Estimates, from a fitted model

# ML-estimated band gap energy [electronvolts]; ML-estimated formation enthalpy [eV/at.]; ML-estimated characteristic Debye temperature [K]
Na$_{2}$Se$_{0.8}$Te$_{0.2}$O$_{4}$ [P2$_{1}$/c] is 4.08 -1.58 360
GeB$_{2}$O$_{5}$ [P2$_{1}$/c] is 6.27 -2.41 620
Fe$_{2}$BiNdO$_{6}$ is 1.87 -2.16 400
V$_{4}$GeTe$_{10}$Se$_{6}$ is 0.38 -0.36 170
K$_{1.92}$Rb$_{0.08}$ZrTeO$_{6}$ is 3.70 -2.36 580
LiSnPbIn3S7 is 1.80 -0.74 230
In$_{0.05}$As$_{1.95}$O$_{3}$ is 3.64 -1.35 250
Sr$_{2}$Mg$_{0.8}$Cd$_{0.2}$MoO$_{6}$ [Fm$\bar{3}$m] is 2.66 -2.81 460